# ML estimates

* MnLa2Ge3 (No. 25): ML-r²SCAN longitudinal speed of sound 4.44 km/s
* ZnLu2Se4 (No. 62): ML-r²SCAN mh* (DOS) 0.78 m_0
* ordered Mg0.8Hg0.2S (No. 119): ML-r²SCAN crystallographic density Dx 3.28 g/cm^3
* ordered CrSb0.5P0.5 (No. 59): ML-r²SCAN bulk modulus of elasticity 77 GPa
* CuAlTa3 (No. 107): ML-r²SCAN formation energy with SOC -0.13 eV atom⁻¹
* PtRh4Fe5 (No. 123): ML-r²SCAN imaginary part of the interband dielectric function at 0.5 eV 35.9
* SnRh3Sm2 (No. 63): ML-r²SCAN imaginary part of the interband dielectric function at 1.25 eV 31.2
* InGaZnTe2Se2 (No. 1): ML-r²SCAN and r²SCAN+rVV10 index of refraction (n) 2.80